Wherever a method is named below, the value is a machine-learned estimate of what it would give, not a calculation or measurement. Some random noise has been added.

Modelling Al on Ca's site next to interstitial H in CaF2 (Fm-3m) with surrogate HSE06, one finds that the binding energy (positive if they attract) (between neutral defects) is 1.6 eV.
Turning to the Fe_W substitutional defect adjacent to the V_W defect in ML WS$_{2}$, the surrogate HSE06 pair stabilization energy (energy saved by combining two neutral defects into a neutral complex) amounts to 0.7 eV.
Checked the surrogate HSE06 binding energy Eb (> 0 is attractive) for neutral pair from neutral constituents for Al on Ge's site next to interstitial N in zinc-blende SiGe (F-43m, an ordered alloy) and got about 2.15 eV.
Result for Li on Ga's site next to Se on O's site in β-Ga2O3 (C2/m), surrogate HSE06 level, binding energy (positive if they attract) (between neutral defects): 2.5 eV.
